{"formula": "Y7TlF24", "sg": "No. 33", "xc": "ML-r²SCAN", "compression modulus [GPa]": 95}
{"formula": "UCoAs2", "sg": "No. 129", "xc": "ML-r²SCAN", "compression modulus [GPa]": 106}